These calculated values have been blurred a little, so none is exact

At the approximate r2SCAN level, Mo migration by the interstitial mechanism in La2O3 [P-3m1] (hexagonal, charge +6) shows a migration barrier (within the (0 0 1) plane) of 1.73 eV. According to approximate HSE06, C at a site normally held by Si as a nearest neighbour of P at a site normally held by Si in β-SiC has a binding energy at E_F = the valence band's top of 0 eV. At the approximate HSE06 level, Be substituting for Ga in the first coordination shell of substitutional Be on the Ga site in wurtzite GaN [P63mc] (remark: the host may rearrange around Be_Ga–Be_Ga(+1)) shows an association energy for Be_Ga(0) + Be_Ga(0) + h⁺ → Be_Ga–Be_Ga(+1) of 1.22 eV. According to approximate HSE06, a single Si atom replacing Hf directly beside a vacant Zr site in HfZrO4 [Pc] (an ordered alloy) (remark: Si_Hf–v_Zr(0) can rearrange into a lower defect; the host may rearrange around Si_Hf–v_Zr(0); Si_Hf–v_Zr can rearrange into a lower defect; v_Zr(0) can rearrange into a lower defect; the host may rearrange around v_Zr(0); v_Zr can rearrange into a lower defect) has a neutral binding energy of 0.41 eV. At the approximate HSE06 level, Hf on Si's site next to Si on N's site in beta-Si3N4 shows a binding energy (attraction positive) for Hf_Si(0) + Si_N(+1) → Hf_Si–Si_N(+1) of 0.39 eV. According to approximate HSE06, Sb on the Ge site paired with Si in place of one Ge atom in rutile GeO2 has a binding energy (Fermi level at the conduction band's bottom) of 0.25 eV. According to approximate HSE06, the nearest-neighbour configuration of the Ti-on-Hf substitution and Si substituting for Hf in polar orthorhombic HfO2 has a reaction energy gain for Si_Hf(-1) + Ti_Hf(-1) → Si_Hf–Ti_Hf(-2) of -0.11 eV. According to approximate HSE06, a complex of silicon in place of one aluminum atom and interstitial oxygen in corundum (Al2O3) has a pair binding energy at total charge +2 of 0.13 eV. At the approximate HSE06 level, substitutional As on the Si sublattice next to Te in place of one Si atom in diamond cubic Si shows an equilibrium binding energy at mid-gap of 0.44 eV. At the approximate HSE06 level, the first-neighbour pair formed by the Li_Al substitutional defect and a single Mg atom replacing Al in w-AlN shows a transition level above valence band (-1/-2) of 1.18 eV. According to approximate HSE06, a complex of Ca at a Ga site and an In atom occupying a Ga site in β-Ga2O3 has a binding energy (attraction positive) for Ca_Ga(0) + In_Ga(0) → Ca_Ga–In_Ga(0) of 0.18 eV. At the approximate HSE06 level, a nearest-neighbor pair of a vacant W site and a Mo atom occupying a W site in 2H-WSe2 shows a position of the -2/-3 level above the VBM of 1.13 eV. According to approximate HSE06, substitutional Cl on the O sublattice next to a H_i interstitial in monoclinic ZrO2 (remark: the host may rearrange around Cl_O(+3)) has a fixed-charge binding energy (q = +4) of -0.22 eV. At the approximate HSE06 level, the Ge_In-N_O pair in bixbyite In2O3 (remark: the host may rearrange around Ge_In–N_O(+5); Ge_In–N_O(+5) may not be converged) shows a binding energy associated with Ge_In(+1) + N_O(+4) → Ge_In–N_O(+5) of -1.11 eV. At the approximate HSE06 level, the Ag_Zn-Na_Zn pair in zinc-blende ZnS shows a fixed-charge binding energy (q = -2) of -0.15 eV. At the approximate HSE06 level, the 1NN complex of an interstitial Cu atom with a single Ge atom replacing Si in α-quartz SiO2 [P3221] shows a binding energy (positive if they attract) (between neutral defects) of 1.04 eV. According to approximate HSE06, the B_Ge-Ga_Ge pair in diamond-cubic Ge [Fd-3m] has a binding energy (positive if they attract) (between neutral defects) of -0.41 eV. At the approximate HSE06 level, a nearest-neighbor pair of a H atom at an interstitial site and O at a P site in zinc-blende InP (remark: O_P–H_i(0) has rearranged away from the named sites) shows a binding energy (positive if they attract) (between neutral defects) of 1.64 eV. At the approximate HSE06 level, Se substituting for As as a nearest neighbour of substitutional Si on the Ga site in zinc-blende GaAs shows a binding energy (positive if they attract) (Se_As(+1) + Si_Ga(+1) + 2 e⁻ → Se_As–Si_Ga(0)) of -0.11 eV. At the approximate HSE06 level, Te on P's site next to Te on P's site in zinc-blende GaP shows a binding energy (positive if they attract) (Te_P(+1) + Te_P(+1) → Te_P–Te_P(+2)) of -0.68 eV. According to approximate HSE06, the first-neighbour pair formed by S occupying one O site and the H_i defect in wurtzite ZnO [P63mc] has a binding energy (positive if they attract) (between neutral defects) of 0.25 eV. At the approximate HSE06 level, interstitial Mg diffusion in WS2 [P63/mmc] (bulk 2H, charge +2) shows a kinetic barrier to long-range diffusion (within the (0 0 1) plane) of 0.93 eV. At the approximate HSE06 level, magnesium replacing a carbon atom beside boron on the carbon site in diamond shows a -1/-2 charge-state transition energy above the VBM of 4.55 eV. At the approximate HSE06 level, substitutional Zn on the Ga site next to the Ga_Zn substitutional defect in InGaZnO4 [P2/m] (an ordered alloy) shows a pair binding energy for a Fermi level at the valence band's top of 0.29 eV.